Values estimated by a neural network (not simulated directly).

With ML-r2SCAN, we obtain for melt-quenched amorphous Zr0.43Cu0.22Ti0.2Au0.15 (remark: a learned potential made the glass) a gravimetric density of 8.25 g/cm^3.
Calculations on amorphous Co9Si17Te74 with ML-r2SCAN+rVV10 (remark: a learned potential made the glass) yield a gravimetric density of 5.01 g/cm^3.
With ML-r2SCAN+rVV10, we obtain for glassy Si0.66Nb0.21Zr0.08Ga0.05O2.08 (remark: a learned potential made the glass) a gravimetric density of 2.93 g/cm^3.
Calculations on melt-quenched amorphous Co0.77Hf0.16Ta0.07 with ML-r2SCAN (remark: a learned potential made the glass) yield a gravimetric density of 11.19 g/cm^3.
With ML-r2SCAN+rVV10, we obtain for amorphous Al39Zr39Si13Sc9 oxide (remark: a learned potential made the glass) a gravimetric density of 4.13 g/cm^3.
With ML-r2SCAN+rVV10, we obtain for glassy HfPYOxNy (Hf:P:Y = 68:24:8, O:N = 41:59) (remark: a learned potential made the glass) a gravimetric density of 8.12 g/cm^3.
With ML-r2SCAN+rVV10, we obtain for glassy Zn0.61Ge0.31Sn0.08O1.39 (remark: a learned potential made the glass) a gravimetric density of 5.27 g/cm^3.
With ML-r2SCAN+rVV10, we obtain for glassy W0.46Al0.46Si0.08O2.23 (remark: a learned potential made the glass) a gravimetric density of 4.57 g/cm^3.
With ML-r2SCAN+rVV10, we obtain for glassy Ge0.13Te0.4Se0.47 (remark: a learned potential made the glass) a gravimetric density of 4.91 g/cm^3.
Calculations on glassy Ga0.06Te0.8S0.14 with ML-r2SCAN+rVV10 (remark: a learned potential made the glass) yield a gravimetric density of 5.35 g/cm^3.
Calculations on amorphous Sb46Te37Se17 with ML-r2SCAN+rVV10 (remark: a learned potential made the glass) yield a gravimetric density of 5.75 g/cm^3.
Calculations on glassy Mg0.46Sn0.34Ga0.14Zn0.06O1.41 with ML-r2SCAN+rVV10 (remark: a learned potential made the glass) yield a gravimetric density of 5.09 g/cm^3.